Machine-learning estimates.

[ML-r2SCAN meta-GGA] amorphous Si81Y12Sc7 oxynitride with 32% N (remark: a learned potential made the glass): predicted band gap (tail states included) = 3.42 eV